Estimates, from a fitted model

# ML-estimated band gap [electronvolts]; ML-estimated Young's modulus [GPa]; ML-estimated enthalpy of formation from the elements [eV per atom]; ML-estimated shear modulus [GPa]; ML-estimated room-temperature thermal conductivity [W/m·K]
InYN2 = 2.20 190 -1.00 77 9
SbSF = 2.44 37 -1.20 15.6 1.7
Sr2CsP3O10 = 6.89 58 -2.94 23.7 1.2
RbNaSe (P4/nmm) = 2.69 28 -1.29 11.2 1.3
Cu3CsGeS4 = 2.25 61 -0.65 23.7 0.8
CsGe2Br5 = 3.06 19 -1.00 7.4 0.43
DyIn3O6 = 3.25 170 -2.42 64 7.4
Mo0.74W0.26S2 = 1.99 100 -0.96 41.1 72